Estimated by a model fitted to DFT

Task: estimate the ML-r2SCAN+rVV10 result for Ba(110)/MoO$_{2}$(100) (remark: this method has passed no lab check, and failed one on pairs that react).
Answer: reversible work per unit area to separate the interface into two free surfaces 1.9 J/m^2

Q: What does ML-r2SCAN+rVV10 give for W(110) [Im$\bar{3}$m] on SrGd$_{2}$O$_{4}$(100) [Pnma] (remark: this method failed a lab check: work of separation)?
A: The work per unit area to separate the interface into two free surfaces is 1.1 J/m^2.

Task: estimate the ML-r2SCAN+rVV10 result for AuSn$_{4}$(110) [Ccce] on ZrO$_{2}$(11$\bar{1}$) [P2$_{1}$/c] (remark: this method failed a lab check: work of separation).
Answer: work per unit area to separate the interface into two free surfaces 0.59 J/m^2

Q: What does ML-r2SCAN+rVV10 give for R-3m Sb(0001) on Fm-3m AgCl(110) (remark: this method failed a lab check: work of separation)?
A: The work per unit area to separate the interface into two free surfaces is 0.58 J/m^2.

Task: estimate the ML-r2SCAN+rVV10 result for P63/mmc Ru(10-11) on F-43m YPtSb(110) (remark: this method failed a lab check: work of separation).
Answer: work per unit area to separate the interface into two free surfaces 3.05 J/m^2

Q: What does ML-r2SCAN+rVV10 give for P-6m2 WN(10-10) on Imm2 Cu2SnTe3(010)?
A: The work per unit area to separate the interface into two free surfaces is 0.69 J/m^2.

Task: estimate the ML-r2SCAN+rVV10 result for R-3m PtCoO2(01-12) on I4/mmm Y2BiO2(001).
Answer: work per unit area to separate the interface into two free surfaces 3.07 J/m^2

Q: What does ML-r2SCAN+rVV10 give for La(0001) [P6$_{3}$/mmc] on HgIn(11$\bar{2}$0) [R$\bar{3}$m]?
A: The work per unit area to separate the interface into two free surfaces is 2.15 J/m^2.

Task: estimate the ML-r2SCAN+rVV10 result for NiGe(101) [Pnma] on RbLuSe$_{2}$(10$\bar{1}$4) [R$\bar{3}$m] (remark: this method failed a lab check: work of separation).
Answer: work per unit area to separate the interface into two free surfaces 0.92 J/m^2

Task: estimate the ML-r2SCAN+rVV10 result for TiGa$_{3}$(001) [I4/mmm] on CuInSe$_{2}$(103) [I$\bar{4}$2d] (remark: this method failed a lab check: work of separation).
Answer: work per unit area to separate the interface into two free surfaces 1.69 J/m^2

Q: What does ML-r2SCAN+rVV10 give for NdPt$_{2}$(110) [Fd$\bar{3}$m] on TaSi$_{2}$(10$\bar{1}$0) [P6$_{4}$22]?
A: The work per unit area to separate the interface into two free surfaces is 3.81 J/m^2.

Task: estimate the ML-r2SCAN+rVV10 result for PdSi(011) [Pnma] on ZrSiSe(001) [P4/nmm].
Answer: work per unit area to separate the interface into two free surfaces 0.66 J/m^2

Task: estimate the ML-r2SCAN+rVV10 result for Pt$_{2}$Si(101) [I4/mmm] on KZnF$_{3}$(110) [Pm$\bar{3}$m] (remark: this method failed a lab check: work of separation).
Answer: work per unit area to separate the interface into two free surfaces 0.52 J/m^2

Q: What does ML-r2SCAN+rVV10 give for Pt$_{2}$Ge$_{3}$(100) [Pnma] on Ti$_{2}$AlN(0001) [P6$_{3}$/mmc]?
A: The work per unit area to separate the interface into two free surfaces is 4.14 J/m^2.

Task: estimate the ML-r2SCAN+rVV10 result for Mo$_{2}$B(001) [I4/mcm] on NaTmS$_{2}$(10$\bar{1}$4) [R$\bar{3}$m] (remark: this method failed a lab check: work of separation).
Answer: work per unit area to separate the interface into two free surfaces 1.95 J/m^2

Task: estimate the ML-r2SCAN+rVV10 result for P63/mmc TaS2(0001) on Pm-3m SrHg(100).
Answer: work per unit area to separate the interface into two free surfaces 2.41 J/m^2

Q: What does ML-r2SCAN+rVV10 give for BaAg$_{2}$(121) [Imma] on TiB$_{2}$(10$\bar{1}$1) [P6/mmm]?
A: The work per unit area to separate the interface into two free surfaces is 1.76 J/m^2.

Q: What does ML-r2SCAN+rVV10 give for WTe$_{2}$(001) [Pmn2$_{1}$] on CaCrO$_{4}$(110) [I4$_{1}$/amd] (remark: this method failed a lab check: work of separation)?
A: The work per unit area to separate the interface into two free surfaces is 0.25 J/m^2.

Q: What does ML-r2SCAN+rVV10 give for Fm-3m Ni(111) on R-3m RbYS2(10-11) (remark: this method failed a lab check: work of separation)?
A: The work per unit area to separate the interface into two free surfaces is 1.06 J/m^2.

Task: estimate the ML-r2SCAN+rVV10 result for CuPd(110)/LaInO$_{3}$(010) (remark: this method failed a lab check: a work of adhesion's change between two substrates).
Answer: reversible work per unit area to separate the interface into two free surfaces 1.95 J/m^2

Q: What does ML-r2SCAN+rVV10 give for Fe(111) [Im$\bar{3}$m] on RuAl$_{2}$(001) [Fddd] (remark: this method failed a lab check: work of separation)?
A: The work per unit area to separate the interface into two free surfaces is 3.1 J/m^2.

Q: What does ML-r2SCAN+rVV10 give for P4/mmm TaRu(110) on Pm-3m TiIr3(111)?
A: The work per unit area to separate the interface into two free surfaces is 5.66 J/m^2.

Task: estimate the ML-r2SCAN+rVV10 result for InGaN$_{2}$(110) [Pmc2$_{1}$] [wurtzite (10-10)] on AlInN$_{2}$(010) [Pmc2$_{1}$] [wurtzite (10-10)].
Answer: work per unit area to separate the interface into two free surfaces 3.73 J/m^2

Task: estimate the ML-r2SCAN+rVV10 result for Cu$_{3}$Al(001) [Pmmn] on HgIn(01$\bar{1}$2) [R$\bar{3}$m].
Answer: work per unit area to separate the interface into two free surfaces 1.84 J/m^2

Q: What does ML-r2SCAN+rVV10 give for PtCoO$_{2}$(01$\bar{1}$2) [R$\bar{3}$m] on NbIr$_{3}$(100) [Pm$\bar{3}$m]?
A: The work per unit area to separate the interface into two free surfaces is 3.72 J/m^2.

Task: estimate the ML-r2SCAN+rVV10 result for SrPd$_{5}$(0001) [P6/mmm] on Nb$_{2}$AlC(0001) [P6$_{3}$/mmc].
Answer: work per unit area to separate the interface into two free surfaces 5.42 J/m^2

Q: What does ML-r2SCAN+rVV10 give for ZrPtGe(001) [Pnma] on Pt$_{2}$Ge$_{3}$(001) [Pnma]?
A: The work per unit area to separate the interface into two free surfaces is 2.48 J/m^2.

Q: What does ML-r2SCAN+rVV10 give for Fm-3m Ac(111) on R32 Ni3S2(10-11)?
A: The work per unit area to separate the interface into two free surfaces is 2.31 J/m^2.

Q: What does ML-r2SCAN+rVV10 give for RuB$_{2}$(100) [Pmmn] on In(001) [I4/mmm]?
A: The work per unit area to separate the interface into two free surfaces is 2.05 J/m^2.

Task: estimate the ML-r2SCAN+rVV10 result for CuZn(110)/corundum-structured Al$_{2}$O$_{3}$(11$\bar{2}$0) (remark: this method failed a lab check: a work of adhesion's change between two substrates).
Answer: reversible work per unit area to separate the interface into two free surfaces 0.99 J/m^2

Task: estimate the ML-r2SCAN+rVV10 result for NdRhO$_{3}$(100) [Pnma] on GaP(110) [F$\bar{4}$3m].
Answer: work per unit area to separate the interface into two free surfaces 1.87 J/m^2

Q: What does ML-r2SCAN+rVV10 give for BaO$_{2}$(001) [I4/mmm] on BiI$_{3}$(0001) [R$\bar{3}$]?
A: The work per unit area to separate the interface into two free surfaces is 0.3 J/m^2.